Estimated by a model fitted to DFT

Calculations on P63/mmc TaS2(0001) on R-3m KYS2(0001) with ML-estimated r2SCAN+rVV10 (remark: this method failed a lab check: work of separation) yield an interface separation energy of 0.41 J m⁻².

With ML-estimated r2SCAN+rVV10, we obtain for the lead(111)–Ti-terminated titanium diboride (0001) (aluminium diboride type) interface (remark: this method has passed no lab check, and failed one on pairs that react) a work of interfacial separation per unit area of 2.92 J m⁻².

Calculations on tetragonal zirconia(001) covered by hexagonal tungsten carbide (11-20) with ML-estimated r2SCAN+rVV10 (remark: this method failed a lab check: work of separation) yield an interface separation energy of 2.24 J m⁻².

With ML-estimated r2SCAN+rVV10, we obtain for wolframite indium niobate (110) covered by tetragonal Hf₅Te₄(100) (remark: this method failed a lab check: work of separation) an interface separation energy of 1.7 J m⁻².

With ML-estimated r2SCAN+rVV10, we obtain for orthorhombic diniobium carbide (100) covered by cubic LaPb₃(110) an interface separation energy of 2.77 J m⁻².

Calculations on fcc copper(111) covered by hexagonal Pt₂Ge(10-11) with ML-estimated r2SCAN+rVV10 yield an interface separation energy of 3.07 J m⁻².

Calculations on Td-WTe₂(001) covered by CsCl-type PrCd(110) with ML-estimated r2SCAN+rVV10 yield an interface separation energy of 1.07 J m⁻².

With ML-estimated r2SCAN+rVV10, we obtain for B2 HoMg(100) covered by tetragonal tungsten monoboride (001) an interface separation energy of 3.42 J m⁻².

With ML-estimated r2SCAN+rVV10, we obtain for rock-salt sodium iodide (110) covered by AlB2-type ytterbium disilicide (10-11) (remark: this method failed a lab check: work of separation) an interface separation energy of 0.39 J m⁻².

With ML-estimated r2SCAN+rVV10, we obtain for C15 MgCu₂(100) covered by hexagonal nickel antimonide (10-10) an interface separation energy of 2.13 J m⁻².

Calculations on 4H silicon carbide (0001)B covered by α-Ti₃AlC₂(0001) with ML-estimated r2SCAN+rVV10 (remark: this method failed a lab check: work of separation) yield an interface separation energy of 6.3 J m⁻².

Calculations on P21/m Ir4Si5(001) on Pnnm FeP2(101) with ML-estimated r2SCAN+rVV10 (remark: this method failed a lab check: work of separation) yield an interface separation energy of 2.93 J m⁻².

Calculations on rhombohedral indium borate (10-14) covered by wurtz-stannite Cu₂HgSiS₄(010) with ML-estimated r2SCAN+rVV10 yield an interface separation energy of 0.4 J m⁻².

Calculations on the sodium(110)–lithium carbonate (001) (zabuyelite type) interface with ML-estimated r2SCAN+rVV10 (remark: this method failed a lab check: a work of adhesion's change between two substrates) yield a work of interfacial separation per unit area of 0.44 J m⁻².

With ML-estimated r2SCAN+rVV10, we obtain for A15 trichromium silicide (100) covered by tetragonal TaMoN(001) an interface separation energy of 3.37 J m⁻².

With ML-estimated r2SCAN+rVV10, we obtain for the gold(001)–magnesium diboride (10−11) (aluminium diboride type) interface (remark: this method has passed no lab check, and failed one on pairs that react) a work of interfacial separation per unit area of 2.53 J m⁻².